Q: What does ML-HSE06 hybrid DFT give for Rb4HgCl6 (rubidium mercury chloride) (P4/mnc)?
A: The refractive index n is 1.630.

Q: What does ML-r2SCAN and HSE06 give for K2AgF4 (potassium tetrafluoroargentate(II)) (P4/n)?
A: The refractive index n is 1.508.

Task: estimate the ML-r2SCAN meta-GGA result for AgInSiSe4 (I-4).
Answer: refractive index n 2.61

Task: estimate the ML-r2SCAN and r2SCAN+rVV10 result for Li3HoCl6 (lithium holmium chloride) (P2_1/c).
Answer: refractive index n 1.71

Q: What does ML-r2SCAN and r2SCAN+rVV10 give for KNdGeS4 (P2_1)?
A: The refractive index n is 2.14.

Task: estimate the ML-HSE06 hybrid DFT result for SrGa2O4 (strontium gallate) (R3m).
Answer: refractive index n 1.74

Task: estimate the ML-r2SCAN+U and PBEsol+U result for In3LaO6 (R-3).
Answer: refractive index n 2.13

Q: What does ML-HSE06 hybrid DFT give for Cs2CuH6 (cesium copper hydride) (Fm-3m)?
A: The refractive index n is 1.80.